Every entry in this file is a machine-learned estimate of what the listed functional would return, not a calculated or measured result. Some random noise has been added.

For the binding energy for neutral defects (> 0 is attractive) of a nearest-neighbor Ca<sub>Ge</sub>–Mg<sub>Ge</sub> pair in diamond-cubic Ge, ML-estimated DFT-HSE06 yields 2.25 eV.
Here the binding energy (positive if they attract) (between neutral defects) for a Cr–Bi defect pair (Cr_{i}–Bi_{O}) in monoclinic Ga2O3 is given by ML-estimated DFT-HSE06 as about 1.22 eV.
The segregation energy (negative when the best interface site is more stable than a site inside the semiconductor) obtained with ML-estimated DFT-r2SCAN for the Hf interstitial in the interfacial region of TaGe2/Si (100) (remark: an idealized interface) is -3.2 eV.
Next is a single Ga atom replacing Ge at the plane of contact between a-Zr0.8Sc0.2O1.9 and Ge (100) (remark: an idealized interface; a learned potential made the glass), where ML-estimated DFT-r2SCAN puts the dopant segregation energy at -0.18 eV.
